formula & space group & case & functional & remark & result \\
\hline
PrAl3(RhO3)4 & C2/c & (001) surface, from the bulk band edges & ML-DFT-r2SCAN & 4f levels left out & ionisation energy 5.0 eV \\
SSn & Pnma & neutral tin vacancy, tin-rich environment & ML-r²SCAN+rVV10 & - & E$_{f}$ 2.0 eV \\
InOF(100) (Fddd)/SrTiO$_{3}$(100) (Pm$\bar{3}$m) stack & - & - & ML-r²SCAN+rVV10 with HSE06 band edges & - & valence band lineup (film measured from the substrate) -1.0 eV \\
FeN$_{2}$Sr & Cmce & - & ML-DFT-r2SCAN & without LO-TO splitting & ω$_{max}$(Γ) 800 cm-1 \\
PRhSe & P2$_{1}$3 & fluorine-for-selenium substitution & ML-r²SCAN with HSE06 band edges & further charges may be stable & transition level ε(0/-1) measured from the VBM 1.6 eV \\
NZP-type O$_{12}$P$_{3}$RbTi$_{2}$ & - & - & ML-DFT-r2SCAN & - & predicted band gap 3.1 eV \\
Ca$_{2}$Cu$_{4}$Ga$_{3}$Ni & P$\bar{4}$m2 & vacancy-mediated gallium self-diffusion, path: the easiest & ML-r²SCAN on a learned potential's paths & - & activation energy for migration 0.9 eV \\
(010)-oriented Ag$_{3}$Al$_{5}$Ba surface & Cmcm & - & ML-DFT-PBEsol & - & surface formation energy 1.0 J m-2 \\
Hf$_{3}$Rh$_{5}$ in contact with AlGaAs$_{2}$(001) & - & - & ML-DFT-r2SCAN & - & interfacial energy per unit area (γ$_{int}$) 0.9 J m-2 \\
Bi$_{4}$Ge$_{3}$IrO$_{15}$Sr & P$\bar{1}$ & 300 K & ML-DFT-r2SCAN & - & κ$_{L}$ (isotopically pure) 1.4 W m-1 K-1 \\
LiO$_{4}$PrSi & I$\bar{4}$ & - & ML-DFT-HSE06 & 4f levels left out & predicted band gap 6.6 eV \\
GeLi$_{2}$MnO$_{4}$ & I$\bar{4}$2m & antisite germanium on the lithium sublattice & ML-r²SCAN with HSE06 band edges & further charges may be stable & transition level ε(0/-1) measured from the VBM 3.6 eV \\
GeO$_{2}$(100) (P4$_{2}$/mnm)/TaRu(101) (P4/mmm) interface & - & - & ML-r²SCAN+rVV10 & this method failed a lab check & ideal work of separation 3.5 J m-2 \\
In0.75Ga0.25As/In0.1875Al0.75Ga0.0625As on In0.375Al0.625As(001) & - & - & ML-HSE06 + SOC & this method failed a lab check & conduction band lineup (second layer measured from the first layer) 0.9 eV \\
Cd(0001)/ML ZrSe$_{2}$ junction & - & - & ML-r²SCAN+rVV10 with HSE06 band edges & this method failed a lab check & Schottky barrier Φ$_{n}$ 0.2 eV \\
AgC$_{2}$N$_{3}$ & P3$_{1}$21 & - & ML-r²SCAN and r²SCAN+rVV10 & - & high-frequency relative permittivity 3.6 \\